rhombohedral LuBi16Sc15O48 (space group #146)
functional: ML-r2SCAN meta-GGA
predicted bandgap: 3.48 eV

Ta2Zr4Pb3C4 (space group R3m)
functional: ML-r2SCAN meta-GGA
predicted bandgap: 0.00 eV

monoclinic TlP3O9 (space group #15)
functional: ML-r2SCAN meta-GGA
predicted bandgap: 3.24 eV

tetragonal NiWO4 (space group #88)
functional: ML-r2SCAN0
predicted bandgap: 5.74 eV

triclinic AgV2O6 (space group #2)
functional: ML-r2SCAN+U
predicted bandgap: 0.49 eV

hexagonal TmPt4Al6 (space group #187)
functional: ML-r2SCAN meta-GGA
remark: 4f levels left out
predicted bandgap: 0.00 eV

NiCuAs6 (space group C2/m)
functional: ML-r2SCAN meta-GGA
predicted bandgap: 0.00 eV

triclinic C12H28N6PtO6 (space group #2)
functional: ML-r2SCAN+rVV10
predicted bandgap: 2.87 eV

triclinic KSe2F9 (space group #2)
functional: ML-r2SCAN+rVV10
predicted bandgap: 5.39 eV

orthorhombic PdFeF5 (space group #62)
functional: ML-r2SCAN+U
predicted bandgap: 1.64 eV

trigonal Pt2Au3 (space group #164)
functional: ML-r2SCAN meta-GGA
predicted bandgap: 0.00 eV

antiperovskite Dy3AlC
functional: ML-r2SCAN meta-GGA
remark: 4f levels left out
predicted bandgap: 0.00 eV

La2CuSi2 (space group C2/m)
functional: ML-r2SCAN meta-GGA
predicted bandgap: 0.00 eV

monoclinic NaZn2O2 (space group #12)
functional: ML-r2SCAN meta-GGA
predicted bandgap: 0.33 eV

tetragonal Zr5IrRu4 (space group #123)
functional: ML-r2SCAN meta-GGA
predicted bandgap: 0.00 eV

rhombohedral CaMn4O5 (space group #166)
functional: ML-r2SCAN+U
predicted bandgap: 2.43 eV